Task: estimate the ML-r²SCAN+rVV10 with HSE06 band edges result for the GaP(100)/GdTaO4(001) interface (remark: 4f levels left out).
Answer: valence offset (film less substrate) 3.86 eV

Q: What does ML-r²SCAN+rVV10 with HSE06 band edges give for the NbFeSb(110)/cubic ZnS(110) interface?
A: The valence offset (film less substrate) is 1.64 eV.